ML estimates for materials that may not exist

[ML-HSE06] orthorhombic BaPbZr2O6 (space group #26): estimated band gap = 4.46 eV
[ML-HSE06] triclinic Ba2CuMn(P2O7)2 (space group #1): estimated band gap = 2.61 eV
[ML-HSE06] Cu6ZnFe2Sn3O12 (space group I-4): estimated band gap = 0.53 eV
[ML-HSE06] C8H18Cl3O5La (space group P-1): estimated band gap = 6.63 eV
[ML-HSE06] tetragonal Zn2GeTe4 (space group #82): estimated band gap = 0.89 eV
[ML-HSE06] LaTa7O19 (space group P-6c2): estimated band gap = 4.72 eV
[ML-HSE06+D3] monoclinic NaAs4Se6Br (space group #12): estimated band gap = 1.36 eV
[ML-GW (G0W0@r²SCAN)] monoclinic SmGa8N7O31 (space group #4) (remark: 4f levels left out): estimated band gap = 6.71 eV
[ML-HSE06] Li2BaMg2SiTe2 (space group P-1): estimated band gap = 1.33 eV
[ML-HSE06] monoclinic Ca9W12(OH)2Se24Br16 (space group #5): estimated band gap = 1.81 eV
[ML-HSE06] orthorhombic Mg3SnO5 (space group #63): estimated band gap = 4.19 eV
[ML-HSE06] tetragonal Sr3Zn(SeO3)4 (space group #88): estimated band gap = 5.64 eV
[ML-HSE06+D3] tetragonal ZnAg2SnTe8Se2 (space group #115): estimated band gap = 0.32 eV
[ML-HSE06] Cs2NaPaSe4 (space group P2/m): estimated band gap = 2.18 eV
[ML-HSE06] orthorhombic Ca4BiSe2 (space group #63): estimated band gap = 0.06 eV
[ML-HSE06] orthorhombic Zn3Se2O (space group #36): estimated band gap = 2.06 eV
[ML-HSE06] LiGaCuTe3 (space group I-42d): estimated band gap = 0.00 eV
[ML-HSE06] monoclinic Ba2AgAlS4 (space group #14): estimated band gap = 3.30 eV
[ML-HSE06] rhombohedral Hf2Pa3Mn3Se16 (space group #166): estimated band gap = 0.00 eV
[ML-HSE06] rhombohedral MoSi2P4 (space group #160): estimated band gap = 1.04 eV
[ML-GW (G0W0@r²SCAN)] orthorhombic BaSrCaSbP (space group #36): estimated band gap = 1.89 eV
[ML-HSE06] triclinic Li7Nb12O24 (space group #2): estimated band gap = 0.65 eV
[ML-HSE06] monoclinic InSi2Sb (space group #7): estimated band gap = 0.71 eV
[ML-HSE06] trigonal TbTmCrFeO7 (space group #164) (remark: 4f levels left out): estimated band gap = 1.50 eV